Machine-learning estimates for possibly hypothetical materials

an ML model of a dielectric-dependent hybrid+SOC run on LaInS3/Sr0.5Pb0.5Zr0.5Ge0.5O3 heterostructure on a (001) K0.5Ag0.5TaO3 substrate (remark: this method failed a lab check) finished: E_v(LaInS3) - E_v(Sr0.5Pb0.5Zr0.5Ge0.5O3) = -0.58 eV
an ML model of a dielectric-dependent hybrid+SOC run on PbHfxTi1−xO3 (x = 0.25)/CaSnO3 heterostructure on a (001) BaSnO3 substrate (remark: this method failed a lab check) finished: E_v(PbHf0.25Ti0.75O3) - E_v(CaSnO3) = 1.54 eV
an ML model of a dielectric-dependent hybrid+SOC run on PbTiO3/CaZrxHf1−xO3 (x = 0.75) heterostructure on a (001) PbHf0.5Ti0.5O3 substrate (remark: this method failed a lab check) finished: E_v(PbTiO3) - E_v(CaZr0.75Hf0.25O3) = 1.48 eV
an ML model of a dielectric-dependent hybrid+SOC run on KTaxSb1−xO3 (x = 0.25)/BaHfxTi1−xO3 (x = 0.25) heterostructure on a (001) NaNbO3 substrate (remark: this method failed a lab check) finished: E_v(KTa0.25Sb0.75O3) - E_v(BaHf0.25Ti0.75O3) = -0.82 eV
an ML model of a dielectric-dependent hybrid+SOC run on β-Al1.25In0.25Ga0.5O3/β-(AlxGa1−x)2O3 (x = 0.625) heterostructure on a (001) β-Al1.25In0.5Ga0.25O3 substrate (remark: this method failed a lab check) finished: E_v(β-Al1.25In0.25Ga0.5O3) - E_v(β-Al1.25Ga0.75O3) = -0.02 eV
an ML model of a dielectric-dependent hybrid+SOC run on β-Al0.75In0.5Ga0.75O3/β-Al0.25In0.5Ga1.25O3 on β-In0.25Ga1.75O3(−201) (remark: this method failed a lab check) finished: E_v(β-Al0.75In0.5Ga0.75O3) - E_v(β-Al0.25In0.5Ga1.25O3) = -0.09 eV
an ML model of a dielectric-dependent hybrid+SOC run on La0.5Bi0.5GaO3/KTa0.5Nb0.5O3 on BiGa0.75In0.25O3(001) (remark: this method failed a lab check) finished: E_v(La0.5Bi0.5GaO3) - E_v(KTa0.5Nb0.5O3) = 0.74 eV
an ML model of a dielectric-dependent hybrid+SOC run on SrSnO3/YScO3 on SrTiO3(001) (remark: this method failed a lab check) finished: E_v(SrSnO3) - E_v(YScO3) = -0.87 eV
an ML model of a dielectric-dependent hybrid+SOC run on PbHfO3/Ba0.5Pb0.5Hf0.75Ge0.25O3 heterostructure on a (001) SrHfO3 substrate (remark: this method failed a lab check) finished: E_v(PbHfO3) - E_v(Ba0.5Pb0.5Hf0.75Ge0.25O3) = 0.44 eV
an ML model of a dielectric-dependent hybrid+SOC run on AgNbO3/SrTiO3 heterostructure on a (001) LaScO3 substrate (remark: this method failed a lab check) finished: E_v(AgNbO3) - E_v(SrTiO3) = 0.43 eV
an ML model of a dielectric-dependent hybrid+SOC run on AgNbO3/YInO3 on CaZrO3(001) (remark: this method failed a lab check) finished: E_v(AgNbO3) - E_v(YInO3) = 0.73 eV
an ML model of a dielectric-dependent hybrid+SOC run on β-Al1.25In0.25Ga0.5O3/β-(AlxGa1−x)2O3 (x = 0.375) heterostructure on a (001) β-Al0.5Ga1.5O3 substrate (remark: this method failed a lab check) finished: E_v(β-Al1.25In0.25Ga0.5O3) - E_v(β-Al0.75Ga1.25O3) = -0.13 eV